Estimates, from a fitted model

ML-estimated band gap energy [eV]
Sr2PrTaO6 is 4.38
TlScO2 is 2.55
BaP2O4 is 5.74
NaNb0.5Sb0.5F6 is 4.95
K2HfSnBr10 is 3.03
MgAl2Te4 is 2.67
SrNa2SiS4 is 4.33
AgLa0.95Y0.05O2 [P63/mmc] is 3.62
FeBa2O3 [Pmmn] is 1.58
Na2Ga2SiS6 is 3.64
Cs0.95Rb0.05Bi4Te6 is 0.19
AgAsPbSe3 is 1.28
GdGaS3 is 2.63
SrCd2N2 is 1.02
CsGa(SiSe3)2 is 2.71
Eu0.3Tb1.7O3 is 3.60
Er2O2(SiN2) is 4.12
SmZnAsS is 1.46
Cs1.6K0.4MnO4 is 1.19
AlGa0.99Si0.01Sb2 is 1.16
In4Ge2Bi2Te11 is 0.52
Cs2GeTe2Se is 1.51
Sr4MnSiO4 is 1.72
ZnBi2Se4 is 0.79